formula & functional & remark & Schottky barrier height for electrons [eV] \\
\hline
RuB$_{2}$/AlP(001) metal-semiconductor junction & ML-r²SCAN with HSE06 band edges & this method failed a lab check & 0.69 \\
RhGe/Si(001) metal-semiconductor junction & ML-r²SCAN with HSE06 band edges & this method failed a lab check & 0.61 \\
RhO$_{2}$/GaSb(001) metal-semiconductor junction & ML-r²SCAN with HSE06 band edges & this method failed a lab check & 0.69 \\
ZrAl$_{3}$/Ge(110) metal-semiconductor junction & ML-r²SCAN with HSE06 band edges & this method failed a lab check & 0.47 \\
Pt$_{2}$Te$_{3}$/ZnTe(110) metal-semiconductor junction & ML-r²SCAN with HSE06 band edges & this method failed a lab check & 1.51 \\
CuSe$_{2}$/N-terminated diamond(001) metal-semiconductor junction & ML-r²SCAN with HSE06 band edges & this method failed a lab check & 3.16 \\
WGe$_{2}$/Si(001) metal-semiconductor junction, with interfacial Zr & ML-r²SCAN with HSE06 band edges & this method failed a lab check & 0.41 \\
YIr/diamond(001) metal-semiconductor junction & ML-r²SCAN with HSE06 band edges & this method failed a lab check & 4.46 \\
Ti4P3 on Ga2AsP(001) & ML-r²SCAN with HSE06 band edges & this method failed a lab check & 1.06 \\
IrTe$_{2}$/AlN(000$\bar{1}$) metal-semiconductor junction & ML-r²SCAN with HSE06 band edges & this method failed a lab check & 3.64 \\
V5Si3 on AlN(000-1) & ML-r²SCAN with HSE06 band edges & this method failed a lab check & 2.56 \\
Cu$_{2}$Sb/F-terminated diamond(110) metal-semiconductor junction & ML-r²SCAN with HSE06 band edges & this method failed a lab check & 0.88 \\
Fe$_{2}$As/Ga$_{2}$AsP(110) metal-semiconductor junction & ML-r²SCAN with HSE06 band edges & this method failed a lab check & 1.03 \\
ZrB$_{2}$/3C-SiC(001) metal-semiconductor junction & ML-r²SCAN with HSE06 band edges & this method failed a lab check & 0.45 \\
TiNi2Ga on ZnO(0001) & ML-r²SCAN with HSE06 band edges & this method failed a lab check & -0.83 \\
PdBi$_{2}$/Si(001) metal-semiconductor junction & ML-r²SCAN with HSE06 band edges & this method failed a lab check & 0.62 \\
PdH/Ge(110) metal-semiconductor junction & ML-r²SCAN with HSE06 band edges & this method failed a lab check & 0.59 \\
Au$_{3}$Cu/Ge(111) metal-semiconductor junction & ML-r²SCAN with HSE06 band edges & this method failed a lab check & 0.69 \\
MnSi/ZnO(0001) metal-semiconductor junction & ML-r²SCAN with HSE06 band edges & this method failed a lab check & -0.52 \\
ScFe$_{2}$/N-terminated diamond(110) metal-semiconductor junction & ML-r²SCAN with HSE06 band edges & this method failed a lab check & 2.70 \\
Y5Sn3 on InAlAs2(110) & ML-r²SCAN with HSE06 band edges & this method failed a lab check & 0.32 \\
Ir/c-BN(001) metal-semiconductor junction & ML-r²SCAN with HSE06 band edges & this method failed a lab check & 3.55 \\
CrB on CdS(000-1) & ML-r²SCAN with HSE06 band edges & this method failed a lab check & 0.24 \\
TiGa$_{3}$/AlN(000$\bar{1}$) metal-semiconductor junction & ML-r²SCAN with HSE06 band edges & this method failed a lab check & 2.03 \\